Estimates for ideal, clean interfaces

## I4/mcm CuAl2(211) on Pm-3m MgAg(110)
ML-r2SCAN+rVV10 results
work of separation W_sep: 2.07 J/m^2

## HgCdTe₂ (112) [P-4m2] [zincblende (110)] deposited on PbTiO₃ (110) [Pm-3m]
ML-r2SCAN+rVV10 results
work of separation W_sep: 0.39 J/m^2

## ScPd₃ (110) [Pm-3m] deposited on ScN (100) [Fm-3m]
ML-r2SCAN+rVV10 results
remark: this method failed a lab check: work of separation
work of separation W_sep: 1.98 J/m^2

## P63/mmc Hf3Al3C5(0001) on C2/m MgV2O6(001)
ML-r2SCAN+rVV10 results
remark: this method failed a lab check: work of separation
work of separation W_sep: 2.79 J/m^2

## SrTiO₃ (100) [Pm-3m] deposited on Er₂O₂Se (0001) [P-3m1]
ML-r2SCAN+rVV10 results
work of separation W_sep: 1.34 J/m^2

## P63/mmc Tc(0001) on Pnma Ni2Ge(100)
ML-r2SCAN+rVV10 results
work of separation W_sep: 3.66 J/m^2

## MgTiO₃ (0001) covered by NiAl (110)
ML-r2SCAN+rVV10 results
remark: this method failed a lab check: a work of adhesion's change between two substrates
work of separation W_sep: 0.71 J/m^2

## CaSO₄ (100) [Cmcm] deposited on LuPO₄ (100) [I4₁/amd]
ML-r2SCAN+rVV10 results
work of separation W_sep: 1.28 J/m^2